Rough figures, taken from calculations and perturbed at random

## zinc-blende GaAs, Ga atom occupying an As site next to a Li_i interstitial
approximate HSE06 results
position of the 0/-1 level above the VBM: 0.79 eV

## Si3N4 (P63/m), C hopping via vacancies, β-phase, on N's site, paired with a vacancy of N, charge 0
approximate r2SCAN results
remark: In r2SCAN a form with the empty site further from the guest, or the host further rearranged, lies up to 0.4 eV below the lowest compact form; The program warned of excitonic_instability at the lowest form or on the highest hop, so an electronic state may not be the lowest; At the highest saddle the closed shell isn't the lowest electronic state
migration barrier (at least along [0 0 1]): 5.52 eV

## zinc-blende GaP, interstitial hydrogen beside nitrogen replacing a phosphorus atom
approximate HSE06 results
transition level below conduction band (0/-1): 0.34 eV

## quartz (SiO2) (P3221), complex of substitutional germanium on the silicon sublattice and a potassium atom at an interstitial site
approximate HSE06 results
remark: the host may rearrange around Ge_Si–K_i(-1)
+1/-1 charge-state transition energy above the VBM: 5.06 eV

## cubic BAs (F-43m), Be on the B site next to a H atom at an interstitial site
approximate HSE06 results
binding energy for all-neutral constituents: 2.15 eV

## wurtzite GaN, substitutional C on the Ga site and the Ca_Ga substitutional defect on neighbouring sites
approximate HSE06 results
binding energy (positive if they attract) (C_Ga(+1) + Ca_Ga(0) → C_Ga–Ca_Ga(+1)): 2.05 eV

## GeO2 (P3121), Ru interstitial in the +1 charge state, α-quartz, unpaired electrons: 3
approximate r2SCAN results
migration barrier (along [0 0 1]): 0.17 eV

## wurtzite ZnO, nearest-neighbour configuration of a vacant O site and substitutional Mg on the Zn site
approximate HSE06 results
binding energy (positive if they attract) (Mg_Zn(0) + v_O(+2) → Mg_Zn–v_O(+2)): -0.2 eV

## monoclinic HfO2 (P21/c), S at an O site beside N in place of one O atom
approximate HSE06 results
remark: N_O–S_O(+7) has rearranged away from the named sites; N_O–S_O(+7) may not be converged; N_O–S_O(+5) may not be converged; a level of N_O–S_O may be missing
depth of the +7/+5 level below the CBM: 5.01 eV

## 4H-SiC (P63mc), complex of P on the Si sublattice and the O interstitial at nearest-neighbour separation
approximate HSE06 results
association energy for P_Si(+1) + O_i(0) → P_Si–O_i(+1): 0.41 eV

## In0.5Ga0.5As, with In and Ga in alternate (001) planes (the real alloy is mostly random), complex of a Si_In substitution and Si replacing an In atom
approximate HSE06 results
binding energy evaluated at the conduction band's bottom: -0.1 eV

## β-Ga2O3 (C2/m), Be on Ga's site next to Ca on Ga's site
approximate HSE06 results
remark: the host may rearrange around Be_Ga–Ca_Ga(+1)
E_C − ε(+1/0): 3.75 eV

## antiferrodistortive SrTiO3, La on Sr's site next to Mg on Ti's site
approximate HSE06 results
remark: sensitive to the host's soft mode; the perfect host can distort, which the reference lacks; the host may rearrange around La_Sr–Mg_Ti(+1)
+1/-1 thermodynamic level (from VBM): 0.03 eV

## CdTe, Li_Cd with a neighbouring V_Cd in charge state -3, zinc-blende
approximate r2SCAN results
remark: The guest and the vacancy have formal charges of one sign, so they may repel, and be kept together only by the definition
migration barrier (in all three dimensions): 0.64 eV

## bulk 2H-WSe2, nearest-neighbor pair of a V_W vacancy and a nitrogen atom occupying a selenium site
approximate HSE06 results
remark: N_Se–v_W(0) is lower with its parts further apart
charge-conserving binding energy for N_Se(0) + v_W(0) → N_Se–v_W(0): -0.04 eV

## bixbyite In2O3 (Ia-3), 1NN complex of the Hf_In substitutional defect with Hf on the In sublattice
approximate HSE06 results
binding energy (Fermi level at the host's own trapped hole's level): 0.09 eV